These calculated values have been blurred a little, so none is exact

We ran approximate HSE06 on a defect pair of Sc at the Hf position and the Li interstitial (Sc_Hf–Li_i) in monoclinic hafnium oxide (space group P2_1/c, No. 14) and found that its E_bind (energy cost of separating the pair) for neutral defects is 5.87 eV.